Estimates from a network trained on simulations for materials that may not exist

Formula  Method  Schottky barrier height for electrons [eV]
YAlO₃ (001) (orthorhombic perovskite structure)/TiN (001) interface  ML-r2SCAN+rVV10 with HSE06 band edges  2.72
LiYF₄ (101) (scheelite structure)/Ir (111) interface  ML-r2SCAN+rVV10 with HSE06 band edges  5.00
Na(110) on Li2SiO3(100) (lithium metasilicate structure)  ML-r2SCAN+rVV10 with HSE06 band edges  1.69
Pt3Sn(111) on SnO2-ended BaSnO3(001) (cubic perovskite structure)  ML-r2SCAN+rVV10 with HSE06 band edges  0.58
W(110) on NaF(001) (rock salt structure)  ML-r2SCAN+rVV10 with HSE06 band edges  3.42
MgF₂ (100) (rutile structure)/CuZn (110) interface  ML-r2SCAN+rVV10 with HSE06 band edges  2.70
In₂O₃ (0001) (corundum structure)/Ni (111) interface  ML-r2SCAN+rVV10 with HSE06 band edges  -0.13
CaCO₃ (10−14) (calcite structure)/TiAl (101) interface  ML-r2SCAN+rVV10 with HSE06 band edges  2.72
KMgF₃ (110) (cubic perovskite structure)/Fe (110) interface  ML-r2SCAN+rVV10 with HSE06 band edges  3.24
SnO₂ (110) (rutile structure)/Y (0001) interface  ML-r2SCAN+rVV10 with HSE06 band edges  -0.54
ZrO₂ (110) (polar orthorhombic hafnia structure)/W (110) interface  ML-r2SCAN+rVV10 with HSE06 band edges  1.67
Sc₂Si₂O₇ (110) (thortveitite structure)/TiN (001) interface  ML-r2SCAN+rVV10 with HSE06 band edges  1.25
Cu3Au(111) on ThO2(110) (fluorite structure)  ML-r2SCAN+rVV10 with HSE06 band edges  3.48
YF₃ (010) (β-YF3 structure)/K (110) interface  ML-r2SCAN+rVV10 with HSE06 band edges  1.89
Ca-ended CaSnO₃ (010) (orthorhombic perovskite structure)/V (110) interface  ML-r2SCAN+rVV10 with HSE06 band edges  -0.06
BaF₂ (111) (fluorite structure)/Os (0001) interface  ML-r2SCAN+rVV10 with HSE06 band edges  3.66
TiO2-ended SrTiO₃ (001) (cubic perovskite structure)/K (110) interface  ML-r2SCAN+rVV10 with HSE06 band edges  -0.17
ThO₂ (111) (fluorite structure)/CuAu (101) interface  ML-r2SCAN+rVV10 with HSE06 band edges  2.87
LiYF₄ (112) (scheelite structure)/Ru (0001) interface  ML-r2SCAN+rVV10 with HSE06 band edges  4.23
Bi(0001) on PbWO4(101) (scheelite structure)  ML-r2SCAN+rVV10 with HSE06 band edges  2.06
AlF₃ (10−10) (rhombohedral trifluoride structure)/Ni (001) interface  ML-r2SCAN+rVV10 with HSE06 band edges  2.70
Al3Sc(111) on YVO4(100) (zircon structure)  ML-r2SCAN+rVV10 with HSE06 band edges  0.27
ZnTiO₃ (0001) (ilmenite structure)/TiAl (101) interface  ML-r2SCAN+rVV10 with HSE06 band edges  0.84